Rough figures, taken from calculations and perturbed at random

m-ZrO2, nearest-neighbor pair of an oxygen vacancy and tantalum at a zirconium site by approximate HSE06 -> +2/+1 ionization level above the VBM 3.94 eV
ferroelectric orthorhombic HfO2, interstitial H atom paired with a single Y atom replacing Hf at nearest-neighbour distance by approximate HSE06 -> location of ε(+1/0) above the valence band edge 0.37 eV